Estimates from a network trained on simulations for known or invented materials (not calculations):

BaLaNiPt (R3m, #160) / ML-r²SCAN+rVV10 / unscreened Drude plasma energy 3.19 eV
Sc₂Sn₂₁Au (Amm2, #38) / ML-r2SCAN / unscreened Drude plasma energy 3.66 eV
LaNi₂B₂ (I4/mmm, #139) / ML-r2SCAN / unscreened Drude plasma energy 4.32 eV
Y3Rh9Sn3Zn2 (P-62m) / ML-r2SCAN / unscreened Drude plasma energy 3.02 eV
Fe₃CoNi₂Pt₂RhAu₃ (F-43m, #216) / ML-r2SCAN / unscreened Drude plasma energy 5.39 eV
Sc₂Sb₃Te₃Rh₆ (Cmcm, #63) / ML-r2SCAN / unscreened Drude plasma energy 2.63 eV
Y₄HgTe₃ (Cmmm, #65) / ML-r²SCAN+rVV10 / unscreened Drude plasma energy 2.54 eV
LaMgPd (Pnma, #62) / ML-r2SCAN / unscreened Drude plasma energy 3.19 eV
La₃Ru₂Co₃ (Cmcm, #63) / ML-r2SCAN / unscreened Drude plasma energy 2.04 eV
Ba₂Au₄BiFe₃ (Pm, #6) / ML-r2SCAN / unscreened Drude plasma energy 2.42 eV
Y₂Cu₂Al₃ (C2/m, #12) / ML-r2SCAN / unscreened Drude plasma energy 3.71 eV
NbFe₂B₂ (I4/mmm, #139) / ML-r2SCAN / unscreened Drude plasma energy 4.66 eV